Estimates from a network trained on simulations for possibly hypothetical materials (not simulated directly):

Crystal; Symmetry; Method; Effective mass of electrons [mₑ]
lithium bismuth oxide Li5BiO; Pnma; ML-r2SCAN+rVV10; 0.3
BaVF6; P2/c; ML-r²SCAN; 21
B14H26Ru2O12Zn; P-1; ML-r2SCAN+rVV10; 15
CsIBr2 (cesium dibromoiodide); P1; ML-r2SCAN+rVV10; 1.9
BaSrRhSbO6; F-43m; ML-r2SCAN, without spin-orbit coupling, over all directions; 0.4
beryllium aluminum tantalum oxide BeAl2Ta2O9; R-3c; ML-r²SCAN; 1.6
BaBi15Zr12O48; P1; ML-r²SCAN; 7
SnMn5Cr(PO4)6; P1; ML-r2SCAN+U; 5